Surrogate-model predictions

Ca(001)/β-silicon nitride-structured Si$_{3}$N$_{4}$(10−10) / ML-predicted r2SCAN+rVV10 (remark: this method failed its lab check) / separation work 2 J/m2
Ba$_{3}$SnO(100)/PdHg(111) / ML-predicted r2SCAN+rVV10 / ideal work of separation (W$_{sep}$) 2.1 J/m2
Cu(110)/SiO$_{2}$(100) (I-42d) / ML-predicted r2SCAN+rVV10 (remark: this method failed a lab check: work of separation) / ideal work of separation (W$_{sep}$) 1.9 J/m2
NiSb$_{2}$(010)/InF$_{3}$(01-12) / ML-predicted r2SCAN+rVV10 (remark: this method failed a lab check: work of separation) / ideal work of separation (W$_{sep}$) 0.7 J/m2
Ni(100)/TiAl$_{3}$(001) / ML-predicted r2SCAN+rVV10 / ideal work of separation (W$_{sep}$) 4.9 J/m2
Pmn21 WTe2(001) on P213 PdGa(110) / ML-predicted r2SCAN+rVV10 / ideal work of separation (W$_{sep}$) 0.9 J/m2
YZn(110)/V$_{3}$Sn(100) / ML-predicted r2SCAN+rVV10 / ideal work of separation (W$_{sep}$) 2.8 J/m2
Fm-3m ScSb(100) on Im-3m Fe(111) / ML-predicted r2SCAN+rVV10 / ideal work of separation (W$_{sep}$) 2.2 J/m2
TbHg(111)/NbRh$_{3}$(100) / ML-predicted r2SCAN+rVV10 / ideal work of separation (W$_{sep}$) 3.6 J/m2
Ti$_{3}$Al(10-10)/TiSb$_{2}$(112) / ML-predicted r2SCAN+rVV10 / ideal work of separation (W$_{sep}$) 3.3 J/m2
Pnma YScO3(100) on Pnma LaFeO3(100) / ML-predicted r2SCAN+rVV10 / ideal work of separation (W$_{sep}$) 3.1 J/m2
V$_{3}$Ge(111)/LaYO$_{3}$(110) / ML-predicted r2SCAN+rVV10 (remark: this method failed a lab check: work of separation) / ideal work of separation (W$_{sep}$) 2.1 J/m2
In$_{2}$Si$_{2}$O$_{7}$(110)/NaLuS$_{2}$(0001) / ML-predicted r2SCAN+rVV10 / ideal work of separation (W$_{sep}$) 0.6 J/m2
Pm-3m LaSn3(111) on Fd-3m ZnCr2O4(111) / ML-predicted r2SCAN+rVV10 (remark: this method failed a lab check: work of separation) / ideal work of separation (W$_{sep}$) 1.4 J/m2
I41md NbAs(001) on Pnma BaI2(101) / ML-predicted r2SCAN+rVV10 (remark: this method failed a lab check: work of separation) / ideal work of separation (W$_{sep}$) 0.9 J/m2
YMg(100)/NbP(001) / ML-predicted r2SCAN+rVV10 / ideal work of separation (W$_{sep}$) 3.2 J/m2